Q: What does ML-r2SCAN+rVV10 give for tetragonal Sn(101)/C15 NdMg$_2$(111) (remark: this method failed a lab check)?
A: The work of separation per unit area is 2.15 J/m².

Q: What does ML-r2SCAN+rVV10 give for α-MoGe$_2$(001)/orthorhombic Cs$_2$Se$_3$(010) (remark: this method failed a lab check)?
A: The work of separation per unit area is 0.98 J/m².

Task: estimate the ML-r2SCAN+rVV10 result for R-3c Al2O3(01-12) on Pnma SrGd2O4(100), fit 3 (remark: this method failed a lab check).
Answer: work of separation per unit area 1.27 J/m²

Task: estimate the ML-r2SCAN+rVV10 result for hexagonal VP(10-10)/hexagonal ZnO(11-20) (remark: this method failed a lab check).
Answer: work of separation per unit area 1.28 J/m²

Task: estimate the ML-r2SCAN+rVV10 result for F-43m InAs(110) on R-3m TlSbTe2(0001) (remark: this method failed a lab check).
Answer: work of separation per unit area 0.36 J/m²

Q: What does ML-r2SCAN+rVV10 give for hexagonal perovskite Ba$_5$Ta$_4$O$_{15}$(0001)/cubic Co$_2$MnSi(110), fit 2 (remark: this method failed a lab check)?
A: The work of separation per unit area is 0.76 J/m².

Q: What does ML-r2SCAN+rVV10 give for orthorhombic BeSiN$_2$(010)/α-GaGeTe(0001) (remark: this method failed a lab check)?
A: The work of separation per unit area is 0.30 J/m².

Q: What does ML-r2SCAN+rVV10 give for Pnma PbBr2(100) on P-3m1 Ba3MgNb2O9(0001) (remark: this method failed a lab check)?
A: The work of separation per unit area is 0.44 J/m².

Task: estimate the ML-r2SCAN+rVV10 result for tetragonal Zr$_5$Te$_4$(110)/cubic SrO(100) (remark: this method failed a lab check).
Answer: work of separation per unit area 0.77 J/m²

Task: estimate the ML-r2SCAN+rVV10 result for cubic TiC(100)/monoclinic Ta$_2$O$_5$(111) (remark: this method failed a lab check).
Answer: work of separation per unit area 1.10 J/m²

Task: estimate the ML-r2SCAN+rVV10 result for P6/mmm ScB2(11-20) on I-43d Bi4Ge3O12(100) (remark: this method failed a lab check).
Answer: work of separation per unit area 2.84 J/m²

Task: estimate the ML-r2SCAN+rVV10 result for rhombohedral MgB$_9$N(0001)/cubic Fe$_3$O$_4$(111) (remark: this method failed a lab check).
Answer: work of separation per unit area 2.74 J/m²

Q: What does ML-r2SCAN+rVV10 give for bcc Mo(100)/monoclinic TaSb$_2$(001), fit 4 (remark: this method failed a lab check)?
A: The work of separation per unit area is 4.20 J/m².

Q: What does ML-r2SCAN+rVV10 give for CrB-type TaB(001)/cubic AgCl(100) (remark: this method failed a lab check)?
A: The work of separation per unit area is 2.03 J/m².

Task: estimate the ML-r2SCAN+rVV10 result for hexagonal MnSb(10-10)/scheelite-type SrZnF$_4$(112) (remark: this method failed a lab check).
Answer: work of separation per unit area 0.53 J/m²

Q: What does ML-r2SCAN+rVV10 give for rhombohedral IrF$_3$(01-12)/cubic HfN(100) (remark: this method failed a lab check)?
A: The work of separation per unit area is 3.39 J/m².